{"formula": "BaInRh₂", "sg": "Pmmn", "xc": "ML-r²SCAN", "plasma frequency [eV]": 3.00}